Estimated by a model fitted to DFT

surrogate r2SCAN+rVV10 run on Fm-3m Cu(111) on Pm-3m LaCd(110) finished: work of separation = 2.47 J/m²
surrogate r2SCAN+rVV10 run on CoGa(111)/LaBi(100) finished: work of separation = 2.18 J/m²
surrogate r2SCAN+rVV10 run on Pbcn Mo2C(111) on P43212 ZnP2(001) (remark: this method failed a lab check: work of separation) finished: work of separation = 2.41 J/m²
surrogate r2SCAN+rVV10 run on P6422 TaSi2(0001) on Fm-3m Co(100) finished: work of separation = 5.26 J/m²
surrogate r2SCAN+rVV10 run on HfN(100)/TbMg(110) finished: work of separation = 2.02 J/m²
surrogate r2SCAN+rVV10 run on LiGa(111)/GeS(100) (remark: this method failed a lab check: work of separation) finished: work of separation = 0.75 J/m²
surrogate r2SCAN+rVV10 run on P6/mmm NbAu2(10-11) on P6222 NbSi2(10-10) finished: work of separation = 3.19 J/m²
surrogate r2SCAN+rVV10 run on Pm-3n Nb3Te(111) on P-3m1 Tm2O2S(0001) (remark: this method failed a lab check: work of separation) finished: work of separation = 2.28 J/m²